ML-r2SCAN+rVV10 predicts that a P4/mmm CoPt(001)/P2_13 PtAl(111) junction has a contact potential of 0.07 eV. ML-r2SCAN+rVV10 gives Fm-3m Au(100) on P63/mmc Zr(0001), fit 3 a contact potential of 0.74 eV. ML-r2SCAN+rVV10 predicts that a P-6m2 TaN(10-10)/P6_3/mmc Ho(0001) junction has a contact potential of 2.10 eV. ML-r2SCAN+rVV10 gives a P4_2/mnm CrO2(100)/Fd-3m HfW2(100) junction a contact potential of 2.51 eV. ML-r2SCAN+rVV10 predicts that an I4/mcm Ta2Ni(101)/I4/mcm Fe2B(101) junction has a contact potential of 0.04 eV. ML-r2SCAN+rVV10 gives a Fm-3m Al(111)/Pm-3m YAg(100) junction, coincidence cell 4 a contact potential of 0.60 eV. ML-r2SCAN+rVV10 gives a Fm-3m ScS(100)/P6_3/mmc Er(10-10) junction a contact potential of -0.77 eV. ML-r2SCAN+rVV10 predicts that a Fd-3m YIr2(110)/Im-3m W(110) junction, coincidence cell 2 has a contact potential of -0.39 eV. ML-r2SCAN+rVV10 predicts that a Cmc2_1 MoP2(010)/P-42_1c Pd4S(001) junction has a contact potential of 0.19 eV. ML-r2SCAN+rVV10 predicts that a P6_3/mmc Os(0001)/P6/mmm TaB2(10-11) junction has a contact potential of 0.95 eV. ML-r2SCAN+rVV10 predicts that a Pnma TiSi(110)/I4/mmm Mn2Au(001) junction has a contact potential of 0.10 eV. ML-r2SCAN+rVV10 predicts that Fm-3m Au(111) on Fm-3m TiC(100) has a contact potential of 0.61 eV. ML-r2SCAN+rVV10 gives a Fm-3m ZrN(100)/Pnma PtGe(101) junction a contact potential of -2.85 eV. ML-r2SCAN+rVV10 gives an I4/mmm MoSi2(001)/Fm-3m Co(100) junction a contact potential of 0.15 eV. ML-r2SCAN+rVV10 predicts that a P6_3/mmc Mg(0001)/Fm-3m Cu(100) junction, coincidence cell 2 has a contact potential of -0.74 eV. ML-r2SCAN+rVV10 predicts that a Fm-3m Pd(111)/Fm-3m NbC(100) junction has a contact potential of 1.62 eV. ML-r2SCAN+rVV10 predicts that a P6/mmm YB2(10-11)/Pm-3m ScPt(110) junction has a contact potential of -0.42 eV. ML-r2SCAN+rVV10 predicts that an I4/mcm Zr2Ni(211)/R-3m PtCoO2(0001) junction has a contact potential of -1.50 eV. ML-r2SCAN+rVV10 predicts that Fm-3m ScSb(100) on Fd-3m Bi2Ru2O7(111) has a contact potential of -0.27 eV. ML-r2SCAN+rVV10 gives an I4/mmm TaNi2(112)/Im-3m W(110) junction a contact potential of -0.46 eV. ML-r2SCAN+rVV10 predicts that a P6_3/mmc ZrNi3(10-11)/Fm-3m TaN(100) junction has a contact potential of 1.47 eV. ML-r2SCAN+rVV10 gives a Fm-3m Ca(111)/P6_3/mmc Nb2GaC(0001) junction a contact potential of -1.63 eV. ML-r2SCAN+rVV10 gives a Cmcm TaB(010)/P6_3/mmc AuSn(10-10) junction a contact potential of 0.03 eV. ML-r2SCAN+rVV10 predicts that I4/mmm Mn2Au(001) on Pm-3m HoHg(100), fit 4 has a contact potential of 0.67 eV.